ML estimates for materials that may not exist (not simulated directly)

Bi1 H2 Sb1 Sr2 Tc2 [P4mm, No. 99] | ML-DFT-HSE06 | predicted bandgap: 0.1 eV
As1 Ca1 Ce1 N1 [R-3m, No. 166] | ML-DFT-HSE06 | predicted bandgap: 1.1 eV
BiCaZnHfO6 [R3] | ML-DFT-HSE06 | predicted bandgap: 0.8 eV
ordered Cs0.5Na0.5BF4 [R-3m, No. 166] | ML-DFT-HSE06 | predicted bandgap: 10.1 eV
Au1 In1 S2 [Pccm, No. 49] | ML-DFT-HSE06 | predicted bandgap: 2.1 eV
ordered Al0.25InGa0.75Se3 [C2, No. 5] | ML-G0W0 with spin-orbit coupling | predicted bandgap: 2.2 eV
Na2S2O7 [C2/c] | ML-GW (G₀W₀@r²SCAN) | predicted bandgap: 9.8 eV
Fe6 La3 Mg4 O23 Ra3 Si2 [Pmm2, No. 25] | ML-DFT-HSE06 | predicted bandgap: 1.0 eV